- lead(001)/barium tungstate (001) interface: ML-r²SCAN+rVV10 with HSE06 band edges Schottky barrier height for electrons 2.06 eV
- Fe(110) on PbF2(111) (fluorite structure): ML-r²SCAN+rVV10 with HSE06 band edges Schottky barrier height for electrons 2.25 eV
- lithium(110)/calcium oxide (110) interface: ML-r²SCAN+rVV10 with HSE06 band edges Schottky barrier height for electrons 1.21 eV
- Cd(0001) on AlF3(01−12) (rhombohedral trifluoride structure): ML-r²SCAN+rVV10 with HSE06 band edges Schottky barrier height for electrons 1.32 eV
- antimony(0001)/lanthanum oxyorthosilicate (100) interface: ML-r²SCAN+rVV10 with HSE06 band edges Schottky barrier height for electrons 3.65 eV
- rhodium(111)/tin monoxide (001) interface: ML-r²SCAN+rVV10 with HSE06 band edges Schottky barrier height for electrons -0.06 eV
- Zn(0001) on LiTaO3(11−20) (lithium niobate structure): ML-r²SCAN+rVV10 with HSE06 band edges Schottky barrier height for electrons 0.77 eV
- zirconium(0001)/lanthanum oxide (0001) interface: ML-r²SCAN+rVV10 with HSE06 band edges Schottky barrier height for electrons 1.00 eV
- Cu3Au(111)/TiO2-terminated strontium titanate (001) interface: ML-r²SCAN+rVV10 with HSE06 band edges Schottky barrier height for electrons 0.32 eV
- Ta(110) on AlN(11−20) (wurtzite structure): ML-r²SCAN+rVV10 with HSE06 band edges Schottky barrier height for electrons 2.52 eV
- thallium(0001)/lanthanum indate (100) interface: ML-r²SCAN+rVV10 with HSE06 band edges Schottky barrier height for electrons 1.33 eV
- In(101) on SrO-ended SrTiO3(001) (cubic perovskite structure): ML-r²SCAN+rVV10 with HSE06 band edges Schottky barrier height for electrons 0.54 eV
- lead(001)/Sr-terminated strontium hafnate (010) interface: ML-r²SCAN+rVV10 with HSE06 band edges Schottky barrier height for electrons 2.82 eV
- CuAu(101)/BaO-terminated barium zirconate (001) interface: ML-r²SCAN+rVV10 with HSE06 band edges Schottky barrier height for electrons 2.30 eV
- copper(111)/sodium tantalate (120) interface: ML-r²SCAN+rVV10 with HSE06 band edges Schottky barrier height for electrons 0.17 eV
- zinc(0001)/indium tantalate (−111) interface: ML-r²SCAN+rVV10 with HSE06 band edges Schottky barrier height for electrons 1.71 eV
- Ir(111) on SiC(110) (zinc blende structure): ML-r²SCAN+rVV10 with HSE06 band edges Schottky barrier height for electrons 0.90 eV
- platinum(111)/magnesium silicon nitride (100) interface: ML-r²SCAN+rVV10 with HSE06 band edges Schottky barrier height for electrons 3.65 eV
- iron(110)/calcium molybdate (001) interface: ML-r²SCAN+rVV10 with HSE06 band edges Schottky barrier height for electrons 0.69 eV
- molybdenum(110)/tin dioxide (101) interface: ML-r²SCAN+rVV10 with HSE06 band edges Schottky barrier height for electrons -0.31 eV
- silver(001)/magnesium orthosilicate (100) interface: ML-r²SCAN+rVV10 with HSE06 band edges Schottky barrier height for electrons 3.52 eV
- lead(001)/sodium tantalate (120) interface: ML-r²SCAN+rVV10 with HSE06 band edges Schottky barrier height for electrons -0.06 eV
- osmium(0001)/sodium fluoride (110) interface: ML-r²SCAN+rVV10 with HSE06 band edges Schottky barrier height for electrons 3.76 eV
- CuAu(101)/hafnium germanate (001) interface: ML-r²SCAN+rVV10 with HSE06 band edges Schottky barrier height for electrons 1.94 eV
- titanium aluminide (101)/zinc metatitanate (10−14) interface: ML-r²SCAN+rVV10 with HSE06 band edges Schottky barrier height for electrons 0.94 eV
- tungsten(110)/bismuth oxychloride (001) interface: ML-r²SCAN+rVV10 with HSE06 band edges Schottky barrier height for electrons -0.11 eV
- osmium(0001)/bismuth oxychloride (001) interface: ML-r²SCAN+rVV10 with HSE06 band edges Schottky barrier height for electrons 0.08 eV
- gold(001)/zinc fluoride (100) interface: ML-r²SCAN+rVV10 with HSE06 band edges Schottky barrier height for electrons 1.15 eV
- copper(001)/α-silicon nitride-type silicon nitride (0001) interface: ML-r²SCAN+rVV10 with HSE06 band edges Schottky barrier height for electrons 3.91 eV
- gold(001)/yttrium disilicate (110) interface: ML-r²SCAN+rVV10 with HSE06 band edges Schottky barrier height for electrons 3.23 eV
- ruthenium(0001)/Ca-terminated calcium stannate (010) interface: ML-r²SCAN+rVV10 with HSE06 band edges Schottky barrier height for electrons 0.60 eV
- bismuth(0001)/lithium tantalate (10−10) interface: ML-r²SCAN+rVV10 with HSE06 band edges Schottky barrier height for electrons 1.58 eV